Surrogate-model predictions

Within ML-predicted HSE06, a single Cd atom replacing Zn and a single Co interstitial side by side in zincite (ZnO) is found to have a pair binding energy (Cd_Zn(0) + Co_i(+2) → Cd_Zn–Co_i(+2)) of 0.14 eV.
Within estimated HSE06, a complex of an In_Ge substitution and Zn on the Ge site in germanium is found to have a reaction energy gain for In_Ge(-1) + Zn_Ge(-2) + h⁺ → In_Ge–Zn_Ge(-2) of -0.27 eV.
Within ML-HSE06, the Cu_In-Cu_i pair in bixbyite In2O3 (Ia-3) is found to have a charge-conserving binding energy for Cu_In(-1) + Cu_i(+1) → Cu_In–Cu_i(0) of 2.19 eV.
S at an O site next to the N vacancy in orthorhombic Si2N2O was studied in estimated HSE06, where its binding energy (positive if they attract) (between neutral defects) equals 0.72 eV.
Sb substituting for Zr next to an extra, interstitial Fe atom in m-ZrO2 was studied in surrogate HSE06, where its binding energy of the complex formed via Sb_Zr(+1) + Fe_i(+3) → Sb_Zr–Fe_i(+4) equals -0.46 eV.
P occupying one Si site and the Br-on-O substitution on neighbouring sites in α-quartz SiO2 was studied in ML-estimated HSE06, where its complex binding energy for total charge -2 equals 0.76 eV.
Within estimated HSE06, P substituting for Zr in the first coordination shell of substitutional C on the O site in Hf0.5Zr0.5O2 in hafnia's polar orthorhombic form, with Hf and Zr in alternate (001) planes is found to have a binding energy with the Fermi level at the host's own trapped hole's level of 0.95 eV.
An interstitial Fe atom immediately neighbouring O at an interstitial site in diamond cubic Si (Fd-3m) was studied in ML-estimated HSE06, where its binding energy of the pair in charge state +1 equals 0.44 eV.
Within surrogate HSE06, Nb occupying one Ga site directly beside Mo on the Ga sublattice in zinc-blende GaAs is found to have a binding energy, neutral complex from neutral partners of 0.31 eV.
A complex of a F_O substitution and a K_i interstitial in InGaZnO4 (P2/m) (an ordered alloy) was studied in surrogate HSE06, where its binding energy with pair and constituents neutral equals -0.26 eV.
La on W's site next to N on S's site in 2H-WS2 (P63/mmc) was studied in estimated HSE06, where its association energy for La_W(0) + N_S(-1) → La_W–N_S(-1) equals 0.73 eV.
Within ML-estimated HSE06, carbon substituting for titanium paired with zinc on the titanium site in anatase (TiO2) is found to have a complex binding energy with E_F at the conduction band's bottom of 0.47 eV.
A complex of O occupying one N site and the Y-on-Si substitution at nearest-neighbour separation in β-Si3N4 was studied in ML-estimated HSE06, where its stabilization energy of the pair in O_N(+1) + Y_Si(0) → O_N–Y_Si(+1) equals 1.26 eV.
Within ML-HSE06, C substituting for O with the Mg-on-La substitution as its nearest neighbour in hexagonal La2O3 is found to have a complex binding energy for total charge +1 of 1.41 eV.
Within estimated HSE06, a Na_i interstitial beside an extra, interstitial C atom in hexagonal GaN is found to have an equilibrium binding energy at the conduction band's bottom of 1.22 eV.
The 1NN complex of a single Sc atom replacing Hf with the Br-on-O substitution in polar orthorhombic HfO2 (Pca21) was studied in ML-predicted HSE06, where its binding energy (positive if they attract) (Fermi level at mid-gap) equals 0.59 eV.
Within estimated HSE06, a nearest-neighbor pair of P in place of one Si atom and a Be_Si substitution in 3C-SiC is found to have a Fermi-level-dependent binding energy at mid-gap of 0.86 eV.
The first-neighbour pair formed by the Cu_i defect and the P monovacancy in cubic InP (F-43m) was studied in estimated HSE06, where its defect-pair binding energy for v_P(+1) + Cu_i(+1) → v_P–Cu_i(+2) equals 0.41 eV.
Within ML-predicted HSE06, interstitial carbon beside yttrium in place of one magnesium atom in rock-salt MgO is found to have a binding energy (positive if they attract) (Y_Mg(+1) + C_i(+4) → Y_Mg–C_i(+5)) of -2.01 eV.
Within ML-HSE06, the Nb_Ga-Cr_i pair in monoclinic Ga2O3 is found to have an equilibrium binding energy at the conduction band's bottom of 0.55 eV.
Tin substituting for lanthanum beside boron replacing a lanthanum atom in rhombohedral LaAlO3 (R-3c) was studied in ML-HSE06, where its complex binding energy, B_La(+2) + Sn_La(+1) → B_La–Sn_La(+3) equals 0.48 eV.
Within ML-HSE06, the B_Si substitutional defect paired with Al on the Si sublattice at nearest-neighbour distance in hafnon (HfSiO4) is found to have a binding energy (positive if they attract) (Fermi level at the valence band's top) of 0.8 eV.
Within ML-HSE06, a single Sc atom replacing Si and Zn on the Zr sublattice on neighbouring sites in zircon (ZrSiO4) is found to have a binding energy (positive if they attract) (Sc_Si(0) + Zn_Zr(+1) → Sc_Si–Zn_Zr(+1)) of 1.09 eV.
P on Se's site next to Ti on Zn's site in zinc-blende ZnSe (F-43m) was studied in ML-HSE06, where its binding energy of the complex formed via P_Se(-1) + Ti_Zn(+2) → P_Se–Ti_Zn(+1) equals 1.23 eV.
A complex of As on the Si sublattice and Na substituting for Si at nearest-neighbour separation in SiGe, ordered as zinc blende (the real alloy is random) was studied in surrogate HSE06, where its fixed-charge binding energy (q = +1) equals 0.23 eV.
Si in place of one Ge atom paired with an Y atom occupying a Ge site in argutite (GeO2) was studied in ML-predicted HSE06, where its pair binding energy (Si_Ge(0) + Y_Ge(0) → Si_Ge–Y_Ge(0)) equals 0.32 eV.
Within ML-estimated HSE06, Cl on the S sublattice and Cl at an interstitial site on neighbouring sites in bulk 2H-MoS2 is found to have a binding energy for Cl_S(0) + Cl_i(-1) → Cl_S–Cl_i(-1) of 0.64 eV.
A vacancy of P next to interstitial Co in zinc-blende GaP (F-43m) was studied in ML-predicted HSE06, where its binding energy at E_F = the valence band's top equals 0.13 eV.
The Ca_Sn-Na_i complex in rutile SnO2 (P42/mnm) was studied in ML-predicted HSE06, where its binding energy (positive if they attract) (Ca_Sn(0) + Na_i(+1) → Ca_Sn–Na_i(+1)) equals 0.51 eV.
The nearest-neighbour pair of C at a site normally held by O and Si substituting for Ti in tetragonal SrTiO3 was studied in ML-predicted HSE06, where its binding energy of the +6 complex equals 0.95 eV.
F on S's site next to La on Zn's site in sphalerite (ZnS) was studied in ML-estimated HSE06, where its binding energy for F_S(-1) + La_Zn(+1) → F_S–La_Zn(0) equals 1.5 eV.
A complex of As substituting for O and a Cr interstitial in fluorite CeO2 was studied in ML-estimated HSE06, where its binding energy of the complex formed via As_O(+3) + Cr_i(+4) → As_O–Cr_i(+7) equals -1.08 eV.